Estimated by a model fitted to DFT

According to estimated HSE, the Mn-F pair (Mn_B–F_i) in cubic boron arsenide has a complex binding energy for Mn_B[0] + F_i[1+] -> (Mn_B-F_i)[1+] (isolated defects minus complex) of 0.57 eV.

According to estimated HSE, the C-Re pair (CO–ReTi) in rutile (titanium dioxide) has a complex binding energy for E_F at midgap (isolated defects minus complex) of -1.03 eV.

At the surrogate HSE level, the Al-F pair (Al_C–F_i) in cubic diamond (carbon) shows a complex binding energy for Al_C[0] + F_i[1-] -> (Al_C-F_i)[1-] (isolated defects minus complex) of 1.35 eV.

According to ML-HSE, the Mg-Ti pair (MgC–TiSi) in 4H-silicon carbide [P6_3mc, no. 186] has a complex binding energy for neutral defects (isolated defects minus complex) of 1.16 eV.

According to ML-predicted HSE, the Sr-vacancy pair (SrIn–VP) in zinc-blende indium phosphide has a complex binding energy for Sr_In[1-] + V_P[1+] -> (Sr_In-V_P)[0] (isolated defects minus complex) of 1.06 eV.

According to surrogate HSE, interstitial Na next to interstitial Si in diamond cubic Si [Fd-3m] has a complex binding energy for Na_i[1+] + Si_i[2+] -> (Na_i-Si_i)[3+] (isolated defects minus complex) of -0.43 eV.

At the ML-predicted HSE level, the Si-O pair (Si_O–O_i) in monoclinic hafnium oxide [P2_1/c, no. 14] shows a complex binding energy for E_F at the CBM (isolated defects minus complex) of -0.13 eV.

At the estimated HSE level, the Mo-S pair (MoGa–SN) in alpha-gallium nitride shows a complex binding energy for Mo_Ga[2+] + S_N[1+] -> (Mo_Ga-S_N)[3+] (isolated defects minus complex) of -1.16 eV.

According to ML-HSE, the Ag-O pair (Ag_Hf–O_i) in ordered Hf0.5Zr0.5O2 [Pc, no. 7] (long-range-ordered alloy) has a complex binding energy for Ag_Hf[3-] + O_i[0] -> (Ag_Hf-O_i)[3-] (isolated defects minus complex) of 0.62 eV.

At the ML-HSE level, the N-O pair (N_O–O_i) in alpha-quartz silica [P3_221, no. 154] shows a complex binding energy for neutral defects (isolated defects minus complex) of 2.02 eV.

According to estimated HSE, Si on N's site next to Zn on Al's site in wurtzite AlN [P63mc] has a complex binding energy for neutral defects (isolated defects minus complex) of 2.49 eV.

According to surrogate HSE, the Al-C pair (AlIn–CIn) in bixbyite indium oxide has a complex binding energy for E_F at the CBM (isolated defects minus complex) of 0.4 eV.